triclinic Au₅BO₄ (P1̄, #2)
functional: ML-r2SCAN meta-GGA
predicted band gap: 0.00 eV